Estimates, from a fitted model

Columns: ML-estimated highest phonon frequency [meV]; ML-estimated linear thermal expansion coefficient [10⁻⁶ K⁻¹]
TbTe2 19.6, 14.3
Ca11Zr2N10 79.6, 11.6
Ni(PO3)2 157, 10.6
Ca3NiPtO6 [R-3c] 80.6, 12.7
VON 116, 8.5
As2Te 26.8, 15.3
K3N11P6 157, 10.8
Sc2MnP4Se10 55.6, 12.4
Na2.21Eu3.79GaAs4 28.3, 18.7
KZnBr3 29.9, 32.2
Cu0.61Al2.26Te0.4O3.6 107, 5.9
CsCdSiO3F 124, 11.8
Ca3.35Tb0.528Tm0.132Tl3 20.9, 21.7
CsTaN2 116, 13.4
KRb2Ni6C6O 184, 19.3
SiFeP 64.2, 8.7
LaHo6FeO12 84.2, 8.4
Ge(CrO4)2 125, 13.2
H6In2N 310, 28.4
CoSO3 133, 12.3
NiVO4 114, 9.4
Zn2Si 32.6, 13.6
CdBrCl 27.5, 25.5
Li2IrCl6 49.1, 29.5
NbBr2O 79.9, 19.8
BaWSe4 38.8, 15.0
Na0.16K1.84ReF6 78.9, 27.6
MnCoO2 61.7, 11.0
Nb7BiO19 118, 5.4
Cd3TeS3Cl 42.2, 15.2
AsZrCo 37.0, 9.7
Rb2RhIr2 [P-3m1] 39.7, 22.3